Estimated by a model fitted to DFT

Calculations on the Sc$_{\mathrm{Zr}}$–Hf$_{\mathrm{O}}$ center in monoclinic ordered Hf$_{0.5}$Zr$_{0.5}$O$_{2}$ (Pc) (atomically ordered alloy) with ML-predicted DFT-HSE06 (remark: shallow levels aren't counted) yield an E(+5/+3) - E$_{VBM}$ of 2.6 eV.
Calculations on Mg on C's site next to Si on C's site in 4H-SiC (P63mc) with ML-predicted DFT-HSE06 (remark: shallow levels aren't counted) yield an E(+2/+1) - E$_{VBM}$ of 0.76 eV.
Calculations on the Fe$_{\mathrm{i}}$–B$_{\mathrm{Hf}}$ center in m-hafnium oxide with surrogate DFT-HSE06 (remark: shallow levels aren't counted) yield an E(+1/0) - E$_{VBM}$ of 2.93 eV.
With surrogate DFT-HSE06, we obtain for the K$_{\mathrm{i}}$–Re$_{\mathrm{W}}$ center in tungstenite (tungsten disulfide) (P6$_{3}$/mmc) (remark: shallow levels aren't counted) an E(+2/+1) - E$_{VBM}$ of 0.6 eV.
With ML-estimated DFT-HSE06, we obtain for Ba on Ge's site next to Si on Ge's site in α-quartz GeO2 (P3121) (remark: shallow levels aren't counted) an E(+1/0) - E$_{VBM}$ of 1.27 eV.
With estimated DFT-HSE06, we obtain for interstitial Cl next to interstitial O in α-Al2O3 (R-3c) (remark: shallow levels aren't counted) an E(-1/-2) - E$_{VBM}$ of 4.6 eV.
With estimated DFT-HSE06, we obtain for the Cr$_{\mathrm{i}}$–Si$_{\mathrm{O}}$ center in baddeleyite (zirconia) (remark: shallow levels aren't counted) an E(-1/-2) - E$_{VBM}$ of 4.43 eV.
With ML-predicted DFT-HSE06, we obtain for the Co$_{\mathrm{i}}$–In$_{\mathrm{Ga}}$ center in gallium nitride (remark: shallow levels aren't counted) an E(+2/+1) - E$_{VBM}$ of 1.32 eV.
Calculations on the Pt$_{\mathrm{Si}}$–Au$_{\mathrm{Si}}$ center in silicon with estimated DFT-HSE06 (remark: shallow levels aren't counted) yield an E(0/-1) - E$_{VBM}$ of 0.57 eV.
With surrogate DFT-HSE06, we obtain for the Sr$_{\mathrm{B}}$–Se$_{\mathrm{N}}$ center in hexagonal boron nitride (remark: shallow levels aren't counted) an E(+2/+1) - E$_{VBM}$ of 0.73 eV.
With estimated DFT-HSE06, we obtain for Nb on Ga's site next to Sn on Ga's site in zinc-blende GaAs (F-43m) (remark: shallow levels aren't counted) an E(+2/+1) - E$_{VBM}$ of 0.41 eV.